## Sn3Y5Sb (P63/mcm, #193)
ML-DFT-r2SCAN results
mean interband ε2 from 800 to 2500 nm: 26